Surrogate-model predictions

Within ML-estimated HSE06, the 1NN complex of the Sn-on-La substitution with one La atom in an interstitial position in hexagonal La2O3 is found to have a pair binding energy (Sn_La(-1) + La_i(+1) → Sn_La–La_i(0)) of 1.8 eV.
Substitutional N on the O site next to the K interstitial in InGaZnO4 (space group P2/m) (an ordered alloy) was studied in surrogate HSE06, where its Fermi-level-dependent binding energy at mid-gap equals -0.04 eV.
Within ML-predicted HSE06, a vacant Hf site paired with a vacant Hf site in polar orthorhombic HfO2 is found to have a binding energy (positive if they attract) (v_Hf(-1) + v_Hf(-1) → v_Hf–v_Hf(-2)) of 1.39 eV.
Within estimated HSE06, the Re-on-Ga substitution paired with the Al_Ga substitutional defect at nearest-neighbour distance in monoclinic Ga2O3 is found to have a binding energy of the +2 complex of -0.03 eV.
A complex of Be in place of one Si atom and S at a Si site in 4H-SiC was studied in estimated HSE06, where its binding energy (positive if they attract) (between neutral defects) equals 4.93 eV.
Within estimated HSE06, a Ti_C substitution next to a Cr atom at an interstitial site in C (space group Fd-3m) (remark: shallow levels aren't counted) is found to have a E(+1/0) − E_VBM of 3.17 eV.
Within surrogate HSE06, a C_Al substitution paired with S substituting for N in 2H-AlN is found to have a binding energy with pair and constituents neutral of 3.6 eV.
Within ML-HSE06, a nearest-neighbor pair of Si substituting for Cu and a P_O substitution in cuprite Cu2O (remark: shallow levels aren't counted) is found to have a +1/0 level, VBM-referenced of 0.33 eV.
Within estimated HSE06, substitutional arsenic on the oxygen sublattice next to tin substituting for yttrium in bixbyite Y2O3 is found to have an association energy for As_O(-1) + Sn_Y(+1) → As_O–Sn_Y(0) of 1.6 eV.
Zn on the Al sublattice and O at an interstitial site side by side in α-Al2O3 was studied in ML-predicted HSE06, where its binding energy evaluated at the valence band's top equals 0.28 eV.
Within ML-r2SCAN, interstitially diffusing Ni, q = +2 in Si (diamond-cubic) is found to have a migration barrier of 0.57 eV.
The nearest-neighbour pair of Ca on the Si sublattice and a single Lu atom replacing Si in α-quartz SiO2 was studied in ML-HSE06 (remark: shallow levels aren't counted), where its transition level for -2/-3 relative to the VBM equals 4.66 eV.